A machine-learned model estimated all of the following values to approximate the stated functional; they are not calculations or measurements. Some random noise has been added.

The table lists the ML-predicted r2SCAN dopant segregation energy for a single Zn interstitial located at the Si(001)/amorphous Nb2O5 boundary (remark: an idealized interface; a learned potential made the glass) as -0.65 eV.
Modelling the In-on-Ga substitution as a nearest neighbour of an extra Ni atom between lattice sites in GaSb (remark: all defects neutral) with ML-predicted HSE06, one finds that the defect-pair binding energy is 0.37 eV.
For the relaxed film-substrate work of separation of an overlayer of Cr(110) on LaScO3(100) (orthorhombic perovskite structure) with 4.4e14 S atoms per square centimetre at the buried interface (remark: not checked against measurements), ML-predicted r2SCAN yields 0.9 J/m2.
System: the Pd(001)/TaN-ended tungsten carbide-type TaN(10-11) junction incorporating a sheet density of 2.2e14 B atoms per cm² (remark: this method has passed no lab check, and failed one on pairs that react); functional: ML-predicted r2SCAN+rVV10; work of separation (relaxed separated slabs minus the joined interface, per unit area, with the impurity on its preferred side): about 3.6 J/m².
With exchange and correlation described by ML-predicted HSE06, the neutral-state binding energy for the nearest-neighbour pair of the Ca_Si substitutional defect and the Pd-on-Si substitution in SiC (F-43m) is 0.82 eV.
At the ML-predicted r2SCAN level, the segregation energy per atom (most stable interface position minus a position inside the semiconductor) for vanadium at an interstitial site at the plane of contact between Mo3Ge (A15) and SiGe(110) (remark: an idealized interface) is about -2.4 eV.
The ML-predicted r2SCAN dopant segregation energy (best interface site relative to the semiconductor interior, negative if the interface is preferred) for Sn occupying one Si site at the junction of PtTe2 and Si(110) (remark: an idealized interface) is about -0.8 eV.
ML-predicted r2SCAN+rVV10 | the Ni(001)-on-fluorite-type SrF2(111) interface carrying 7.0e14 atoms/cm² of Mg (remark: this method failed a lab check: a work of adhesion's change between two substrates) | relaxed separation work | 0.98 J/m2
The ML-predicted HSE06 prediction for the pair binding energy (energy of the isolated neutral defects minus that of the neutral pair) of the Hf interstitial and a single N interstitial in adjacent positions in the diamond lattice is 5.03 eV.
Note that the ML-predicted r2SCAN relaxed work of separation (impurity left on the energetically preferred surface) for the Ca(001)/β-gallia-type Ga2O3(100) boundary decorated with C at a dose of 3.4e14 cm^-2 (remark: not checked against measurements) is 0.82 J/m².
